Estimates for ideal, clean interfaces

* tetragonal VNi3(001) on top of tetragonal Ta5Si3(110): estimated r²SCAN+rVV10 work of separation per unit area 5.08 J m⁻²
* hexagonal WN(0001) on top of orthorhombic ScSi(111): estimated r²SCAN+rVV10 work of separation per unit area 4.53 J m⁻²